Surrogate-model predictions

According to surrogate HSE06, Mn on Hf's site next to interstitial Cu in monoclinic HfO2 (remark: shallow levels aren't counted) has a +1/0 level below the conduction band minimum of 3.56 eV.
According to ML-HSE06, a complex of a single Mg atom replacing Si and Se occupying one O site at nearest-neighbour separation in quartz (SiO2) (P3221) (remark: shallow levels aren't counted) has a transition level above valence band (0/-1) of 4 eV.
At the surrogate HSE06 level, the B_Al substitutional defect immediately neighbouring F occupying one O site in theta-Al2O3 (C2/m) shows a charge-conserving binding energy for B_Al(0) + F_O(-1) → B_Al–F_O(-1) of 0.94 eV.
At the estimated HSE06 level, the F-on-O substitution paired with Mn on the Zr sublattice at nearest-neighbour distance in monoclinic ZrO2 (P21/c) (remark: shallow levels aren't counted) shows a transition level above valence band (-1/-2) of 5.11 eV.
At the ML-HSE06 level, the Be_Si-Si_N pair in β-Si3N4 shows an association energy for Be_Si(-2) + Si_N(+1) → Be_Si–Si_N(-1) of 1.82 eV.
According to ML-predicted HSE06, the nearest-neighbour configuration of I at a site normally held by P and substitutional Sn on the In site in zinc-blende InP has a binding energy of the neutral pair of 0.18 eV.
According to ML-estimated HSE06, the first-neighbour pair formed by a single B atom replacing C and Mg substituting for Si in 4H-SiC (remark: shallow levels aren't counted) has a (+2/+1) level measured from the valence band maximum of 0.11 eV.
According to ML-estimated HSE06, the I_As-Li_Al complex in zinc-blende AlAs (F-43m) has a defect-pair binding energy for I_As(+2) + Li_Al(-2) → I_As–Li_Al(0) of 2.04 eV.
At the surrogate HSE06 level, C on Ga's site next to Cl on Sb's site in GaSb-I (remark: shallow levels aren't counted) shows a transition level above valence band (0/-1) of 0.69 eV.
At the ML-hybrid DFT (HSE06) level, a substitutional Ge impurity at the Ga site paired with an interstitial vanadium atom in β-Ga2O3 (remark: shallow levels aren't counted) shows a (+3/+4) transition level above the valence band of 1.67 eV.